SiSn4Ge3Pt8 [P-1] | ML-r2SCAN | estimated band-gap energy: 0.00 eV